Estimates from a network trained on simulations for possibly hypothetical materials.

ML-r2SCAN+rVV10 run on amorphous C-B (4 at.% B, balance C, 2.444 g/cm3) (remark: a learned potential made the glass) finished: formation energy relative to the pure elements = 0.57 eV atom⁻¹
ML-r2SCAN+rVV10 run on amorphous boron phosphorus silicon oxide (P/(B+P+Si) = 0.22, Si/(B+P+Si) = 0.08) (remark: a learned potential made the glass) finished: elastic modulus (E) = 39.4 GPa
an ML model of a dielectric-dependent hybrid + spin-orbit coupling run on LaxY1−xScO3 (x = 0.5)/NaNbO3 heterojunction, (001) orientation, at the in-plane lattice constant of KNbO3 (remark: this method failed a lab check) finished: valence band lineup (La0.5Y0.5ScO3 measured from NaNbO3) = -0.14 eV
ML-r²SCAN run on Sn2Ni9W (space group P4/mmm, no. 123) finished: predicted E_gap = 0.00 eV
ML-r²SCAN run on W (space group Im-3m), dilute Ta solute finished: heat of solution with respect to the pure elemental solute = -0.53 eV
ML-r2SCAN+rVV10 with HSE06 band edges run on Ir (001)/LiYF4 (101) interface finished: electron Schottky barrier = 4.91 eV
ML-r²SCAN run on Cu2ZnSiSSe3 (space group Cm), at 300 K finished: phonon thermal conductivity of the isotopically pure crystal = 5.7 W/m·K
ML-r2SCAN with HSE06's shift run on amorphous Al46Si38Ge16 oxide (remark: a learned potential made the glass; this method failed a lab check) finished: predicted Tauc gap = 5.30 eV